These calculated values have been blurred a little, so none is exact

Formula  Space group  Case  Functional  Remark  Result
MgO (magnesium oxide)  -  $\mathrm{N_{O}}$–$\mathrm{Ti_{Mg}}$  approximate DFT-HSE06  -  acceptor level (0/−) above E$_{v}$ 6.38 eV
alpha-Al2O3  R-3c  C on Al's site next to Ge on Al's site  approximate DFT-HSE06  C_Al–Ge_Al(-4) can rearrange into a lower defect; C_Al–Ge_Al(-4) has rearranged away from the named sites; the host may rearrange around C_Al–Ge_Al(-4); C_Al–Ge_Al(-4) may not be converged; C_Al–Ge_Al(-6) has rearranged away from the named sites; some electrons of C_Al–Ge_Al(-6) may be the host's own; C_Al–Ge_Al(-6) may not be converged  transition level (4−/6−) above E$_{v}$ 7.67 eV